Q: What does ML-r2SCAN meta-GGA give for monoclinic Ba4LuNbGe3O14 [C2/c]?
A: The rigidity modulus is 46.4 GPa.

Q: What does ML-r²SCAN on a learned potential's paths give for migration of the nickel interstitial in cubic CuNi3 [Pm-3m] (path: the easiest)?
A: The Em is 0.19 eV.

Task: estimate the ML-r²SCAN+rVV10 with HSE06 band edges result for monolayer InSe/TiSe2 (remark: this method failed a lab check).
Answer: barrier height ΦBn 1.34 eV

Task: estimate the ML-r²SCAN with HSE06 band edges result for magnesium on the gallium site (MgGa) in tetragonal ordered CuIn0.5Ga0.5S2 [I-4] (remark: further charges may be stable).
Answer: (-1/0) thermodynamic transition level above the valence band edge 0.08 eV

Q: What does ML-r²SCAN+rVV10 give for monoclinic MnRh3Sb4 [P21]?
A: The Drude plasma frequency is 2.38 eV.

Task: estimate the ML-r²SCAN+rVV10 result for a film of YNi2(110) on hexagonal CdSe(11-20) (remark: this method failed a lab check).
Answer: interfacial work of separation 1.95 J m-2

Q: What does ML-r²SCAN with HSE06's shift give for amorphous Si71Al23Zr6 oxide (remark: a learned potential made the glass; this method failed a lab check)?
A: The estimated Tauc optical gap is 5.96 eV.

Task: estimate the ML-r²SCAN+rVV10 result for a (215)-oriented tetragonal La2AsSe surface [I41/amd].
Answer: work function Φ 2.59 eV

Q: What does ML-DD-RSH-CAM give for fluorine on the sulfur site (FS) in tetragonal barium trisulfide [P-421m] (remark: further charges may be stable)?
A: The (0/+1) thermodynamic transition level above the valence band edge is 0.53 eV.

Q: What does ML-r²SCAN+rVV10 give for a neutral oxygen vacancy defect (VO) in rhombohedral GaMn2O4 [R-3m] (O-rich regime)?
A: The defect formation enthalpy ΔHf is 4.06 eV.

Q: What does ML-r²SCAN+rVV10 give for amorphous 57.5La2O3–42.5ZrO2 (mol%) (remark: a learned potential made the glass)?
A: The ΔEf is -3.71 eV per atom.

Task: estimate the ML-r2SCAN meta-GGA result for LiReO4 [Cmcm].
Answer: B0 28.0 GPa

Task: estimate the ML-HSE06 hybrid DFT result for La2Cu2O5 [Pmmn].
Answer: estimated Eg 2.94 eV

Task: estimate the ML-r²SCAN and r²SCAN+rVV10 result for orthorhombic CdSn2Se5 [Pccn].
Answer: static dielectric constant κ 12.5

Q: What does ML-r²SCAN+rVV10 give for orthorhombic La3MgGaSe7 [Aea2] (remark: without LO-TO splitting)?
A: The maximum zone-center phonon frequency (no LO-TO splitting) is 308 cm⁻¹.

Task: estimate the ML-r2SCAN meta-GGA result for amorphous 68.1ZnO–25.5WO3–6.4In2O3 (mol%) (remark: a learned potential made the glass).
Answer: zero-frequency dielectric constant 13.9

Task: estimate the ML-r²SCAN+rVV10 result for a film of Ru(10-10) on HfS3(001) (remark: this method failed a lab check).
Answer: interfacial work of separation 2.40 J m-2

Task: estimate the ML-r2SCAN meta-GGA result for a-SiO2/(Ag,Mg)Ox/a-HfO2 (Ag:Mg = 50:50 in the interlayer) (remark: a learned potential made the glass; this method failed a lab check; the HfO2 is largely crystalline).
Answer: Vth shift -0.789 V

Task: estimate the ML-r²SCAN+U and HSE06 result for triclinic Ba2CoTaO6 [P1].
Answer: static dielectric constant κ 31.6

Q: What does ML-HSE06 hybrid DFT give for a (100)-oriented orthorhombic Y2ZrO5 surface [Pnma] (from the bulk band edges)?
A: The ionisation energy is 6.61 eV.

Task: estimate the ML-r2SCAN meta-GGA result for DyY4Co2B3 [Imm2].
Answer: Drude plasma frequency 1.99 eV

Q: What does ML-r2SCAN meta-GGA give for orthorhombic CaAlSn2Pd2Au2 [Pmn21]?
A: The Drude plasma frequency is 4.57 eV.

Task: estimate the ML-r2SCAN meta-GGA result for orthorhombic BaYCrO4 [Pnma].
Answer: static dielectric constant κ 17.3

Q: What does ML-r²SCAN+rVV10 give for monolayer BiOI/VS2?
A: The work per unit area to rigidly separate the interface is 0.26 J m-2.